Surrogate-model predictions for possibly hypothetical materials (not calculations)

Calculations on Mg and Be on each other's sites in Mg2BeN2 [I4/mmm] (charge: 0) with ML-r2SCAN meta-GGA yield an energy to exchange two nearby atoms of 2.63 eV.

With ML-r2SCAN meta-GGA, we obtain for Ir and Ta on each other's sites in Ta3Ir [Pm-3n] (charge: 0) an energy to exchange two nearby atoms of 1.96 eV.

Calculations on the Gd–Te exchange defect in GdMnTeO₆ [C2/c] (charge: 0) with ML-r²SCAN+U yield an energy to exchange two nearby atoms of 3.21 eV.

With ML-r2SCAN meta-GGA, we obtain for the Fe–Zn exchange defect in FeZn [P4/mmm] (charge: 0) an energy to exchange two nearby atoms of 0.44 eV.